Predictions of a model fitted to DFT for real and hypothetical materials (not simulated directly):

ScNi–silicon(111) interface, with interfacial Ti by ML-r2SCAN with HSE06 band edges (remark: this method failed a lab check) => n-SBH 0.23 eV
Fe2CuGe2–gallium antimonide (100) interface by ML-r2SCAN with HSE06 band edges (remark: this method failed a lab check) => n-SBH 0.38 eV
ScB12 on InAlAs2(001) by ML-r2SCAN with HSE06 band edges (remark: this method failed a lab check) => n-SBH 0.38 eV
platinum–O-terminated diamond(111) interface by ML-r2SCAN with HSE06 band edges (remark: this method failed a lab check) => n-SBH 3.37 eV
ScNi2–aluminum nitride (000-1) interface by ML-r2SCAN with HSE06 band edges (remark: this method failed a lab check) => n-SBH 1.49 eV
BaSi6–silicon(100) interface, with interfacial Sb by ML-r2SCAN with HSE06 band edges (remark: this method failed a lab check) => n-SBH 0.42 eV
ZrNi2Si2–silicon(111) interface by ML-r2SCAN with HSE06 band edges (remark: this method failed a lab check) => n-SBH 0.50 eV
titanium monosilicide–N-terminated diamond(100) interface by ML-r2SCAN with HSE06 band edges (remark: this method failed a lab check) => n-SBH 3.35 eV
MoIr3 on ZnO(000-1) by ML-r2SCAN with HSE06 band edges (remark: this method failed a lab check) => n-SBH 0.16 eV
CaBi2–InGaP2(001) interface by ML-r2SCAN with HSE06 band edges (remark: this method failed a lab check) => n-SBH 0.68 eV
Ni on H-terminated diamond(001) by ML-r2SCAN with HSE06 band edges (remark: this method failed a lab check) => n-SBH 4.85 eV
palladium monotelluride–boron arsenide (001) interface by ML-r2SCAN with HSE06 band edges (remark: this method failed a lab check) => n-SBH 1.48 eV
dihafnium silicide–aluminum phosphide (110) interface by ML-r2SCAN with HSE06 band edges (remark: this method failed a lab check) => n-SBH 0.52 eV
niobium monoboride–gallium phosphide (110) interface by ML-r2SCAN with HSE06 band edges (remark: this method failed a lab check) => n-SBH 1.15 eV
TiIr–silicon(111) interface by ML-r2SCAN with HSE06 band edges (remark: this method failed a lab check) => n-SBH 0.40 eV
Co2Si on N-terminated diamond(001) by ML-r2SCAN with HSE06 band edges (remark: this method failed a lab check) => n-SBH 3.18 eV
TiNi3 on GaN(10-10) by ML-r2SCAN with HSE06 band edges (remark: this method failed a lab check) => n-SBH 0.94 eV
gadolinium hexaboride–aluminum nitride (000-1) interface by ML-r2SCAN with HSE06 band edges (remark: this method failed a lab check; 4f levels left out) => n-SBH 2.56 eV
ZrCu5–α-Ga2O3(11-20) interface by ML-r2SCAN with HSE06 band edges (remark: this method failed a lab check) => n-SBH 0.60 eV
IrGa–4H-SiC(000-1) interface by ML-r2SCAN with HSE06 band edges (remark: this method failed a lab check) => n-SBH 1.30 eV
Sc2Pt–zinc oxide (10-10) interface by ML-r2SCAN with HSE06 band edges (remark: this method failed a lab check) => n-SBH -0.25 eV
molybdenum disilicide–O-terminated diamond(111) interface by ML-r2SCAN with HSE06 band edges (remark: this method failed a lab check) => n-SBH 2.67 eV
tantalum diboride–AlGaN2(0001) interface by ML-r2SCAN with HSE06 band edges (remark: this method failed a lab check) => n-SBH 2.53 eV
LaPd5–O-terminated diamond(110) interface by ML-r2SCAN with HSE06 band edges (remark: this method failed a lab check) => n-SBH 3.64 eV